Machine-learning estimates, not calculations

bixbyite Sc2O3, complex of C at an O site and a H interstitial
functional: estimated HSE06
binding energy (positive if they attract) (C_O(+6) + H_i(+1) → C_O–H_i(+7)): -1.5 eV

wurtzite GaN, nearest-neighbor pair of interstitial Be and Hf at a Ga site
functional: ML-predicted HSE06
binding energy of the complex formed via Hf_Ga(+1) + Be_i(+2) → Hf_Ga–Be_i(+3): -0.89 eV

β-Si3N4, substitutional Sn on the Si site directly beside Sn on the Si sublattice
functional: estimated HSE06
remark: shallow levels aren't counted
ε(-2/-4) above the valence band maximum: 4.98 eV

wurtzite BeO, single C atom replacing O immediately neighbouring Ge occupying one Be site
functional: ML-estimated HSE06
remark: shallow levels aren't counted
transition level above valence band (0/-2): 6.94 eV

quartz (SiO2) [P3221], 1NN complex of interstitial C with Sn on the Si sublattice
functional: estimated HSE06
charge-conserving binding energy for Sn_Si(0) + C_i(0) → Sn_Si–C_i(0): 1.06 eV

Nb [Im-3m], N migration by the interstitial mechanism, bcc
functional: ML-predicted r2SCAN
migration energy: 1.29 eV

SiC [F-43m], In_int in the 0 charge state, 3C
functional: ML-r2SCAN
migration enthalpy: 1.82 eV

C, +4 state of interstitial Zr, diamond-cubic
functional: ML-r2SCAN
diffusion barrier: 2.74 eV

theta-Al2O3 [C2/m], 1NN complex of the W_Al substitutional defect with Ga on the O sublattice
functional: estimated HSE06
remark: shallow levels aren't counted
transition level above valence band (+7/+6): 0.19 eV

ferroelectric orthorhombic HfO2, Cu interstitial in the first coordination shell of the O_i defect
functional: estimated HSE06
binding energy of the neutral pair: 3.89 eV

wurtzite AlN [P63mc], one Ga atom in place of a host N atom next to a single Zr atom replacing Al
functional: estimated HSE06
remark: shallow levels aren't counted
ε(+3/+2) − E_V: 1.02 eV

InGaZnO4 [P2/m], nearest-neighbor pair of a Nb atom occupying a Ga site and Li on the In site, an ordered alloy
functional: estimated HSE06
binding energy of the 0 complex: 1.45 eV

monoclinic ZrO2 [P21/c], W_Zr substitution beside a Si_Zr substitution
functional: estimated HSE06
remark: shallow levels aren't counted
transition level below conduction band (+3/+2): 4.87 eV

La2O3, P_int in the +1 charge state, hexagonal
functional: ML-estimated HSE06
migration barrier: 1.21 eV

zinc-blende InP, N_i interstitial next to interstitial Na
functional: estimated HSE06
remark: shallow levels aren't counted
+2/+1 level relative to the VBM: 0.19 eV

c-Si, Al_Si-Mn_i pair
functional: surrogate HSE06
binding energy (positive if they attract) (Al_Si(-1) + Mn_i(+1) → Al_Si–Mn_i(0)): 0.73 eV

zinc-blende GaP [F-43m], In on Ga's site next to interstitial vanadium (V, which isn't a vacancy)
functional: estimated HSE
binding energy (energy cost of separating the pair) for neutral pair from neutral constituents: 0.13 eV

rutile SnO2 [P42/mnm], Na_Sn-P_Sn complex
functional: ML-estimated HSE06
remark: shallow levels aren't counted
thermodynamic -1/-2 level above the valence band: 1.45 eV

bixbyite In2O3, Sr on In's site next to Ta on In's site
functional: ML-estimated HSE06
binding energy for Sr_In(-1) + Ta_In(+2) → Sr_In–Ta_In(+1): 0.97 eV

alpha-quartz GeO2, one Ga atom in place of a host Ge atom and the In-on-Ge substitution on neighbouring sites
functional: ML-predicted HSE06
Fermi-level-dependent binding energy at the host's own trapped hole's level: 0.47 eV

HfZrO4 [Pc], substitutional Sc on the Hf site in the first coordination shell of Ge substituting for Zr, an ordered alloy
functional: ML-estimated HSE06
stabilization energy of the pair in Ge_Zr(0) + Sc_Hf(-1) → Ge_Zr–Sc_Hf(-1): 0.13 eV

anatase TiO2, Sc_Ti substitution beside Sb replacing a Ti atom
functional: ML-estimated HSE06
energy gain upon Sb_Ti(+1) + Sc_Ti(0) → Sb_Ti–Sc_Ti(+1): 0.02 eV

zinc-blende GaAs, complex of a lithium atom occupying a gallium site and tellurium at an arsenic site
functional: estimated HSE06
charge-conserving binding energy for Li_Ga(-1) + Te_As(+1) → Li_Ga–Te_As(0): 0.77 eV

β-Ga2O3, V_O-Ga_i pair
functional: ML-predicted HSE06
remark: shallow levels aren't counted
ε(+3/+1) − E_V: 3.56 eV

ZnS [F-43m], interstitial Co diffusion, zinc-blende, charge +2
functional: ML-estimated HSE06
migration barrier: 0.55 eV